Estimated by a model fitted to DFT

formula & space group & system & theory & result \\
\hline
4H-SiC & P63mc & 1NN complex of Br substituting for Si with substitutional As on the Si site & ML-HSE06 & binding energy (positive if they attract) (As_Si(+1) + Br_Si(0) → As_Si–Br_Si(+1)) 0.23 eV \\
InGaZnO$_{4}$ & P2/m, monoclinic & interstitial F atom paired with an interstitial vanadium atom, modeled as an ordered alloy & ML-predicted HSE06 & binding energy (positive if they attract) (between neutral defects) 2.84 eV \\
monoclinic HfO2 & - & first-neighbour pair formed by the Be interstitial and the Li-on-Hf substitution & ML-HSE06 & complex binding energy for total charge -1 2.96 eV \\
hexagonal GaN & - & K atom at an interstitial site beside Ca replacing a Ga atom & ML-HSE06 & binding energy (positive if they attract) (between neutral defects) 3.35 eV \\
Hf0.5Zr0.5O2 in hafnia's polar orthorhombic form, with Hf and Zr in alternate (001) planes & - & Cd on Zr's site next to Ti on Hf's site & estimated HSE06 & binding energy associated with Cd_Zr(0) + Ti_Hf(+1) → Cd_Zr–Ti_Hf(+1) 0.46 eV \\
monoclinic ZrO2 & P21/c & Ag_Zr-W_Zr pair & ML-HSE06 & binding energy of the neutral pair 4.95 eV \\
zinc-blende GaSb & - & Br_Sb substitutional defect in the first coordination shell of a single Na interstitial & ML-predicted HSE06 & binding energy of the -1 complex 0.42 eV \\
α-quartz SiO2 & - & single Cu interstitial as a nearest neighbour of the Sb_Si substitutional defect & ML-predicted HSE06 & binding energy (positive if they attract) (Fermi level at the valence band's top) -1.88 eV \\
hexagonal BN & - & Sr on B's site next to interstitial Co & ML-estimated HSE06 & binding energy at E_F = the conduction band's bottom 2.2 eV \\
θ-Al2O3 & - & nearest-neighbor pair of a Na atom at an interstitial site and P in place of one O atom & ML-predicted HSE06 & charge-conserving binding energy for P_O(+4) + Na_i(+1) → P_O–Na_i(+5) -1.45 eV \\
rutile GeO2 & P42/mnm & interstitial Mn atom directly beside Li on the Ge sublattice & surrogate HSE06 & binding energy (positive if they attract) (Li_Ge(-2) + Mn_i(+2) → Li_Ge–Mn_i(0)) 4.18 eV \\
diamond-cubic Ge & Fd-3m & one Ga atom in place of a host Ge atom directly beside a single Zn atom replacing Ge & ML-estimated HSE06 & energy lowering upon pairing, Ga_Ge(-1) + Zn_Ge(-2) + 2 h⁺ → Ga_Ge–Zn_Ge(-1) -0.11 eV \\
wurtzite AlN & - & Li on Al's site next to Lu on Al's site & ML-estimated HSE06 & binding energy (positive if they attract) (Li_Al(+1) + Lu_Al(+1) → Li_Al–Lu_Al(+2)) 0.56 eV \\
litharge-type SnO & - & La_Sn-K_i pair & estimated HSE06 & neutral binding energy 0.83 eV \\
zinc-blende GaAs & - & Nb on the Ga sublattice adjacent to the V_As defect & ML-estimated HSE06 & association energy for Nb_Ga(0) + v_As(+1) → Nb_Ga–v_As(+1) 1 eV \\
c-Si & - & silver replacing a silicon atom next to a N_i interstitial & ML-estimated HSE06 & binding energy of the -1 complex 1.47 eV \\
Si2N2O & Cmc21 & single Cl atom replacing O directly beside substitutional N on the O site & ML-predicted HSE06 & reaction energy gain for Cl_O(+1) + N_O(0) → Cl_O–N_O(+1) 0.05 eV \\
molybdenite (MoS2) & P63/mmc & single Sn atom replacing Mo in the first coordination shell of one Mg atom in place of a host Mo atom & surrogate HSE06 & fixed-charge binding energy for Mg_Mo(-2) + Sn_Mo(-1) → Mg_Mo–Sn_Mo(-3) -0.33 eV \\
bixbyite In2O3 & Ia-3 & Zn on In's site next to interstitial Fe & ML-predicted HSE06 & binding energy (positive if they attract) (Fermi level at the conduction band's bottom) 0.89 eV \\
cubic ZnSe & - & first-neighbour pair formed by Cu on the Zn sublattice and N at an interstitial site & ML-HSE06 & binding energy for E_F pinned at mid-gap 0.17 eV \\